Machine-learning estimates, not calculations

{"compound": "cubic LaMg3 (110)/cubic zirconium dodecaboride (110)", "method": "surrogate r2SCAN+rVV10", "work of separation [J m-2]": 3.96}